Learned estimates of DFT results for known or invented materials (not first-principles results)

[ML-HSE] defect chalcopyrite Al₂HgTe₄: predicted minimum direct band gap = 1.96 eV
[ML-HSE] Cl₂Li₂ORb₂ in I4/mmm, No. 139: predicted minimum direct band gap = 4.32 eV
[ML-r²SCAN+rVV10] KPbYCl6 in P-31c: predicted minimum direct band gap = 4.96 eV
[ML-r²SCAN] NbO₄Y in C2/m, No. 12: predicted minimum direct band gap = 4.05 eV
[ML-HSE] FeH₆LiMg in P6₃, No. 173: predicted minimum direct band gap = 3.36 eV
[ML-HSE] BaO₈PuTa₂ in C2/m, No. 12: predicted minimum direct band gap = 3.59 eV
[ML-r²SCAN+rVV10] ordered RbBr₀.₂I₀.₈ in I4/mmm, No. 139: predicted minimum direct band gap = 4.41 eV
[ML-HSE] Li₄Na₂S₈SbV in P4̄2m, No. 111: predicted minimum direct band gap = 2.73 eV
[ML-HSE] GeO₈Rb₄TiTl₄ in P1̄, No. 2: predicted minimum direct band gap = 3.16 eV
[ML-r²SCAN] AsInO₄ in P2₁/c, No. 14: predicted minimum direct band gap = 2.55 eV
[ML-r²SCAN] CaO₂ in Cmce, No. 64: predicted minimum direct band gap = 3.75 eV
[ML-HSE] HgRb2O4 in Fd-3m: predicted minimum direct band gap = 2.29 eV
[ML-HSE] F₆₀Fe₁₀Mg₂Pb₃ in C2/m, No. 12: predicted minimum direct band gap = 2.38 eV
[ML-r²SCAN+rVV10] Br₄₈Er₇Na₂₄Sb in P1̄, No. 2 (remark: 4f levels left out): predicted minimum direct band gap = 3.56 eV
[ML-HSE] F₄Ga₁₀O₁₆RbV in Pna2₁, No. 33: predicted minimum direct band gap = 4.52 eV
[ML-HSE] AsNb₃O₁₂P₂ in Pnma, No. 62: predicted minimum direct band gap = 3.58 eV
[ML-r²SCAN] AgAlCdTe₃ in C222₁, No. 20: predicted minimum direct band gap = 1.39 eV
[ML-HSE] Fe₄Na₃O₈ in P1̄, No. 2: predicted minimum direct band gap = 1.84 eV
[ML-r²SCAN] CsF₄MgRb in I4mm, No. 107: predicted minimum direct band gap = 7.23 eV
[ML-HSE] Cd₄S₇TeZn₄ in P1, No. 1: predicted minimum direct band gap = 2.30 eV
[ML-r²SCAN+rVV10] CsGa5Te8 in C2/m: predicted minimum direct band gap = 0.80 eV
[ML-HSE] Cl₄SeZn₅ in I4₁/a, No. 88: predicted minimum direct band gap = 3.14 eV
[ML-HSE] Bi₄Ho₃S₁₂Tb in I4̄, No. 82 (remark: 4f levels left out): predicted minimum direct band gap = 2.40 eV
[ML-HSE] AcBeClO₆ in P1, No. 1: predicted minimum direct band gap = 6.67 eV